Machine-learning estimates, not calculations

estimated r2SCAN+rVV10 run on ZrC(100)/TaRu(111) stack finished: work of separation = 3.29 J/m²
estimated r2SCAN+rVV10 run on YPd3(110)/Zr3Te(101) stack finished: work of separation = 3.13 J/m²
estimated r2SCAN+rVV10 run on YPt3(110)/PtAs2(100) stack (remark: this method failed a lab check: work of separation) finished: work of separation = 2.98 J/m²
estimated r2SCAN+rVV10 run on Ir4Si5(001)/Pd2Si(11-21) stack finished: work of separation = 2.9 J/m²
estimated r2SCAN+rVV10 run on BaHBr(001)/HoAuSn(110) stack finished: work of separation = 0.61 J/m²
estimated r2SCAN+rVV10 run on Mg(10-11)/RuB2(100) stack finished: work of separation = 2.73 J/m²
estimated r2SCAN+rVV10 run on HfSiO4(101)/BeO(10-10) stack finished: work of separation = 1.06 J/m²
estimated r2SCAN+rVV10 run on CrB(010)/As(0001) stack finished: work of separation = 2.47 J/m²
estimated r2SCAN+rVV10 run on CrO2(101)/NbO(100) stack finished: work of separation = 3.81 J/m²
estimated r2SCAN+rVV10 run on Cu2HgSiTe4(001)/CaSe(100) stack finished: work of separation = 0.62 J/m²
estimated r2SCAN+rVV10 run on P-6m2 MoC(10-11) on R-3m Sb(0001) finished: work of separation = 1.67 J/m²
estimated r2SCAN+rVV10 run on CoCr2O4(110)/ZrOS(110) stack finished: work of separation = 1.93 J/m²
estimated r2SCAN+rVV10 run on body-centered cubic W(100)/Rh2P(100) stack finished: work of separation = 5.73 J/m²
estimated r2SCAN+rVV10 run on Mo5Ge3(101)/BaMg2Sb2(0001) stack (remark: this method failed a lab check: work of separation) finished: work of separation = 1.53 J/m²
estimated r2SCAN+rVV10 run on NaLuS2(0001)/LuPO4(100) stack finished: work of separation = 0.41 J/m²
estimated r2SCAN+rVV10 run on ZrTe(10-11)/InI(010) stack (remark: this method failed a lab check: work of separation) finished: work of separation = 1.03 J/m²
estimated r2SCAN+rVV10 run on Pm-3m LaCd(110) on Pm-3m CuAu3(111) finished: work of separation = 2.52 J/m²
estimated r2SCAN+rVV10 run on Pm-3m ScAl3(110) on F-43m InP(110) (remark: this method failed a lab check: work of separation) finished: work of separation = 1.71 J/m²
estimated r2SCAN+rVV10 run on La2O2Te(101)/NaYS2(0001) stack finished: work of separation = 1.31 J/m²
estimated r2SCAN+rVV10 run on ZrRh3(110)/BaSiN2(010) stack (remark: this method failed a lab check: work of separation) finished: work of separation = 1.24 J/m²
estimated r2SCAN+rVV10 run on Ta3AlC2(0001)/TmTl(110) stack finished: work of separation = 3.17 J/m²
estimated r2SCAN+rVV10 run on Nb(110)–SrO(001) interface (remark: this method failed a lab check: a work of adhesion's change between two substrates) finished: work of separation = 1.29 J/m²
estimated r2SCAN+rVV10 run on Pm-3m PrMg(100) on Fd-3m LiZn(111) finished: work of separation = 1.35 J/m²
estimated r2SCAN+rVV10 run on CuPd(110) on YB6(111) (calcium hexaboride structure) (remark: this method has passed no lab check, and failed one on pairs that react) finished: work of separation = 2.63 J/m²